Machine-learning estimates, not calculations

## 4H-silicon carbide (P6_3mc), P–Li defect pair (P_Si–Li_i)
ML-estimated DFT-HSE06 results
binding energy of the complex for P_Si (q = +1) + Li_i (q = -1) ⇌ (P_Si–Li_i) (q = 0) (isolated defects minus complex): 0.97 eV

## monoclinic hafnium oxide, Cd–Si defect pair (Cd_Hf–Si_O)
ML-DFT-HSE06 results
remark: shallow levels aren't counted
(0/2−) defect level below the bottom of the conduction band: 2.12 eV

## theta-Al2O3 (C2/m), Mg on Al's site next to interstitial Be
ML-estimated DFT-HSE06 results
binding energy of the complex for E_F at the VBM (isolated defects minus complex): 0.74 eV